Surrogate-model predictions:

crystal  symmetry  system  theory  remark  result
amorphous Si<sub>21.2</sub>Mg<sub>8.6</sub>Zr<sub>7.4</sub>Al<sub>3.7</sub>O<sub>34.9</sub>N<sub>24.3</sub>  -  -  ML-DFT (r2SCAN)  a learned potential made the glass  low-frequency dielectric constant 10.8
Ge3MnV2O9  Cm  -  ML-hybrid DFT (HSE06)  -  predicted electronic band gap 2.51 eV
CsKZrS3  C2/c  -  ML-r2SCAN+rVV10  -  electron effective mass m* 1.32 mₑ
niobium-germanium deposited on zinc oxide (0001)  -  -  ML-DFT (r2SCAN)  -  interfacial energy per unit area (γ<sub>int</sub>) -1.53 J m-2
cubic BeLi<sub>6</sub>I<sub>8</sub>(331)  Fm-3m, cubic  -  ML-DFT (r2SCAN)  -  γ<sub>surf</sub> 0.10 J m-2
triclinic Ge<sub>16</sub>H<sub>14</sub>Cl<sub>2</sub>Mo<sub>2</sub>Br<sub>6</sub>O<sub>5</sub>  P-1, triclinic  -  ML-r2SCAN+rVV10  -  electron effective mass m* 2.9 mₑ
amorphous SiO2/HfO2 with an oxide layer of U  -  -  ML-DFT (r2SCAN)  a learned potential made the glass; this method failed a lab check; the HfO2 is largely crystalline  threshold voltage shift -0.257 V
titanium(0001) deposited on W-ended ditungsten boride (001) (CuAl2 type)  -  -  ML-r2SCAN+rVV10  this method failed a lab check  work of separation 5.47 J m-2
lanthanum dicarbide deposited on cadmium telluride (001)  -  -  ML-DFT (r2SCAN)  -  interfacial energy per unit area (γ<sub>int</sub>) -0.74 J m-2
cubic Mg<sub>3</sub>ZnS<sub>4</sub>  P-43m, cubic  Mg–Zn antisite pair, charge: 0  ML-DFT (r2SCAN)  -  defect formation energy E<sub>form</sub> of a closely spaced antisite pair -0.08 eV
monoclinic PtSr<sub>3</sub>Te<sub>4</sub>  P2<sub>1</sub>/m, monoclinic  Te–Pt antisite pair, charge: 0  ML-r2SCAN+rVV10  -  defect formation energy E<sub>form</sub> of a closely spaced antisite pair 2.28 eV
rhombohedral Nb<sub>7</sub>VLi<sub>8</sub>O<sub>24</sub>  R3, rhombohedral  Li<sub>V</sub>  ML-r2SCAN with HSE06 band edges  further charges may be stable  transition level ε(+1/0) measured from the VBM 1.65 eV